{"compound": "Hf2Cr2C3", "space_group": "C2/m", "method": "ML-r²SCAN", "shear modulus of elasticity [GPa]": 136}
{"compound": "Zn2MgSe3", "space_group": "Cc", "method": "ML-r²SCAN+rVV10", "shear modulus of elasticity [GPa]": 23.9}
{"compound": "Gd2Fe2CSi2", "space_group": "C2/m", "method": "ML-r²SCAN", "shear modulus of elasticity [GPa]": 72}
{"compound": "MnTiHfO6", "space_group": "P-31c", "method": "ML-r²SCAN+U", "shear modulus of elasticity [GPa]": 116}
{"compound": "Si14H24AuNaN2O6S2", "space_group": "P-1", "method": "ML-r²SCAN+rVV10", "shear modulus of elasticity [GPa]": 5.4}
{"compound": "MgVO(PO4)", "space_group": "P-1", "method": "ML-r²SCAN", "shear modulus of elasticity [GPa]": 67}
{"compound": "NiRhSn", "space_group": "P63/mmc", "method": "ML-r²SCAN", "shear modulus of elasticity [GPa]": 48.1}
{"compound": "Co2MnO6", "space_group": "P-1", "method": "ML-r²SCAN+U", "shear modulus of elasticity [GPa]": 44.9}
{"compound": "La6In2O", "space_group": "Fm-3m", "method": "ML-GGA-PBEsol", "shear modulus of elasticity [GPa]": 24.3}
{"compound": "Sr8Re7TcN24", "space_group": "C2/m", "method": "ML-r²SCAN", "shear modulus of elasticity [GPa]": 29.5}
{"compound": "La3Sb2", "space_group": "P-3m1", "method": "ML-r²SCAN+rVV10", "shear modulus of elasticity [GPa]": 22.7}
{"compound": "Mo2ZrGa7", "space_group": "R-3m", "method": "ML-r²SCAN", "shear modulus of elasticity [GPa]": 80}
{"compound": "SRhNiGe2", "space_group": "P4/nmm", "method": "ML-r²SCAN", "shear modulus of elasticity [GPa]": 51}
{"compound": "Mo6O17", "space_group": "P-3m1", "method": "ML-r²SCAN", "shear modulus of elasticity [GPa]": 49}
{"compound": "Ce5ReOsSb6", "space_group": "C2/m", "method": "ML-r²SCAN", "shear modulus of elasticity [GPa]": 35.7}
{"compound": "Nd9Si3Ge2Bi8", "space_group": "Cmm2", "method": "ML-r²SCAN+rVV10", "shear modulus of elasticity [GPa]": 37.1}